| compound | symmetry | functional | result |
|---|---|---|---|
| Mo1 S2 Se2 Th1 | P-6c2 | ML-r²SCAN+rVV10 | αV/3 at 300 K 8 ×10⁻⁶ K⁻¹ |
| Ba3 Li1 O9 Pu2 | Cm | ML-r²SCAN, quasi-harmonic to first order | direction-averaged linear expansion coefficient αL(300 K) computed with the r2SCAN functional 15 ×10⁻⁶ K⁻¹ |